RbLi(NO3)2 (space group P-421m) by ML-DFT-HSE06 -> estimated minimum direct band gap 5.5 eV
MgTa3(PO4)4 (space group Pm) by ML-DFT-HSE06 -> estimated minimum direct band gap 1.2 eV
ZrOF2 (zirconyl fluoride) (space group Pnna, orthorhombic) by ML-DFT-HSE06 -> estimated minimum direct band gap 6.3 eV
CuGaMn3O14P2 (space group C2/c, monoclinic) by ML-r2SCAN+U -> estimated minimum direct band gap 0.8 eV
LiInGe2P4 (space group Pc) by ML-DFT-r2SCAN -> estimated minimum direct band gap 1.6 eV
CdO4Y2 (space group P6_322, hexagonal) by ML-DFT-r2SCAN -> estimated minimum direct band gap 2.9 eV
AgCeF5 (space group C2/c) by ML-DFT-r2SCAN -> estimated minimum direct band gap 1.0 eV
Cu2BeSnSe4 (space group I-4) by ML-r2SCAN+rVV10 -> estimated minimum direct band gap 0.5 eV
Hg2PbSnBr6 (space group P21/c) by ML-r2SCAN+rVV10 -> estimated minimum direct band gap 2.2 eV
F5MnNa (space group P-1, triclinic) by ML-r2SCAN+U+rVV10 -> estimated minimum direct band gap 2.5 eV
Ag2K2S4Ti (space group C222, orthorhombic) by ML-DFT-HSE06 -> estimated minimum direct band gap 2.9 eV
Ni3O6Si2 (space group I2_12_12_1, orthorhombic) by ML-DFT-HSE06 -> estimated minimum direct band gap 2.8 eV